Estimates, from a fitted model

Columns: ML-estimated band-gap energy [eV]; ML-estimated Debye θ [kelvin]; ML-estimated formation enthalpy per atom [eV/atom]
CsSc(SO3)2 (Pnma, No. 62) 5.58 303 -2.2
Ag0.2Li0.8AlTe2 2.40 193 -0.76
Cs2Tc0.65Sn0.35IBr5 (Fm-3m) 1.61 114 -1.3
RuInS4 1.27 297 -0.54
HgZrO3 3.36 329 -2.4
Sr2NiSO6 4.07 406 -2.4
Zn4CoSe1.5S3.5 2.42 308 -0.9
SrS0.3Te0.7 (Fm-3m, No. 225) 3.57 228 -2.1
Zn0.3Ni0.7SiO3 4.74 611 -2.4
Sb2Se2.25O0.75 1.24 186 -0.51
LiCs3TiS4 3.06 171 -1.6
SrBAlO3F2 (P-62c, No. 190) 7.78 483 -3.5
La2NiGeO6 3.26 460 -2.8
Na0.9Li0.1Mg3P3O11 7.70 651 -2.9
HgN5.1C0.9 3.71 178 0.67
TlAlP2Se6 2.20 155 -0.46
LiMgV0.13P0.87O4 4.20 684 -2.8
In3.84Al0.16B6O15 4.75 536 -2.4
Sc2CdPdSe5 0.99 214 -1.2
AuBrO 1.30 157 -0.10
NdEuAs2O8 3.31 387 -2.6
DyCd4B3O10 3.72 371 -2.3
Cd2Ge2SbAs3 0.45 234 -0.10
GeS0.25Se0.75 1.27 229 -0.30